Surrogate-model predictions

## o-HfO2 (Pca21), nearest-neighbour pair of C occupying one O site and As substituting for Hf
ML-predicted HSE06 results
binding energy (positive if they attract) (As_Hf(-3) + C_O(-2) → As_Hf–C_O(-5)): -0.22 eV